Crystal; Symmetry; Case; Method; Remark; Result
bilayer LuPS4; -; -; ML-r2SCAN+rVV10; this method failed a lab check; work of separation 0.228 J/m²
Al0.875Ga0.125As/CdS0.75Te0.25 on In0.625Ga0.375P(110); -; -; ML-HSE06 + SOC; this method failed a lab check; hole barrier from the first layer into the second 0.20 eV
a-SiO2 covered by Pt3Ta; -; -; ML-DFT-r2SCAN; "a learned potential made the glass; this method failed a lab check"; effective work function 4.69 eV
a-SiO2–Sc2O3–Y2O3 (85.7 mol% SiO2, 8.6 mol% Sc2O3, 5.7 mol% Y2O3); -; -; an ML model of a learned potential; -; density 2.64 g/cm³
AgCd2InS4; I-42m; (101) surface; ML-r2SCAN+rVV10; -; ionization energy 5.99 eV
Tl2TeO3; P21/c; Nb on Te's site, in the growth that favours it most; ML-r2SCAN+rVV10 with HSE06 band edges; further charges may be stable; formation energy with Fermi level in mid gap 1.96 eV
a-Si0.39Sc0.37B0.24O1.57N0.08; -; -; ML-DFT-r2SCAN; a learned potential made the glass; static dielectric constant 8.3
monolayer WSi2N4 on Pb(110); -; -; ML-r2SCAN+rVV10 with HSE06 band edges; this method failed a lab check; electron barrier 0.63 eV